These calculated values have been blurred a little, so none is exact.

The approximate r2SCAN+rVV10 with HSE06 band edges result for the valence band offset Ev(KLaO₂) − Ev(ZrMo₂O₈) of R-3m KLaO2(10-14) on C2/c ZrMo2O8(001) is 2.13 eV.
When half-Heusler ZrCoBi(110)/rhombohedral NaHF₂(112̄0) is treated with approximate r2SCAN+rVV10 with HSE06 band edges, the valence band offset Ev(ZrCoBi) − Ev(NaHF₂) is about 6.6 eV.
If you need the valence band offset Ev(ZnV₂O₆) − Ev(CaTiSiO₅) for monoclinic ZnV₂O₆(101̄)/monoclinic CaTiSiO₅(100), approximate r2SCAN+rVV10 with HSE06 band edges gives 0.1 eV.
Here the valence band offset Ev(TiO₂) − Ev(MgIn₂S₄) for I41/amd TiO2(112) on Fd-3m MgIn2S4(100) is given by approximate r2SCAN+rVV10 with HSE06 band edges as -1.3 eV.
We consider cubic BP(110)/orthorhombic Rb₂S₅(001), for which the approximate r2SCAN+rVV10 with HSE06 band edges valence band offset Ev(BP) − Ev(Rb₂S₅) is about 0.66 eV.
The approximate r2SCAN+rVV10 with HSE06 band edges prediction for the valence band offset Ev(Na₂Te) − Ev(Mg₂Ge) of antifluorite Na₂Te(111)/cubic Mg₂Ge(111) is about -2.11 eV.
The approximate r2SCAN+rVV10 with HSE06 band edges number for the valence band offset Ev(TiO₂) − Ev(NaLuS₂) of TiO₂(112) [I4₁/amd]/rhombohedral NaLuS₂(101̄4) is -2.14 eV.
The table lists the approximate r2SCAN+rVV10 with HSE06 band edges valence band offset Ev(WSe₂) − Ev(Si₃Ge) for hexagonal WSe₂(0001)/tetragonal Si₃Ge(110) [diamond structure (100)] as -0.33 eV.
This section concerns tetragonal Cu₂WS₄(001)/tetragonal NiSi₃P₄(100), whose valence band offset Ev(Cu₂WS₄) − Ev(NiSi₃P₄) in approximate r2SCAN+rVV10 with HSE06 band edges is -1.02 eV.
Modelling orthorhombic Mg₂SiO₄(101)/defect chalcopyrite ZnIn₂Se₄(100) with approximate r2SCAN+rVV10 with HSE06 band edges, one finds that the valence band offset Ev(Mg₂SiO₄) − Ev(ZnIn₂Se₄) is -1.2 eV.
Using approximate r2SCAN+rVV10 with HSE06 band edges, we find that the valence band offset Ev(SrO₂) − Ev(HfO₂) for tetragonal SrO₂(001)/HfO₂(001) [Pbca] is 0.1 eV.
What does approximate r2SCAN+rVV10 with HSE06 band edges give for the valence band offset Ev(RbSmS₂) − Ev(Bi₂GeTe₄) of rhombohedral RbSmS₂(0001)/rhombohedral Bi₂GeTe₄(0001) (remark: 4f levels left out)? 0.68 eV.
The approximate r2SCAN+rVV10 with HSE06 band edges result for the valence band offset Ev(SrMoO₄) − Ev(BeO) of tetragonal SrMoO₄(101)/hexagonal BeO(101̄0) is -0.07 eV.
For monoclinic Ba₃As₁₄(011)/hexagonal CdS(101̄0), the approximate r2SCAN+rVV10 with HSE06 band edges valence band offset Ev(Ba₃As₁₄) − Ev(CdS) is 1.38 eV.
The entry for fluorite CaF₂(110)/cubic Ho₂O₃(110) (remark: 4f levels left out) records the approximate r2SCAN+rVV10 with HSE06 band edges valence band offset Ev(CaF₂) − Ev(Ho₂O₃) as -2.6 eV.
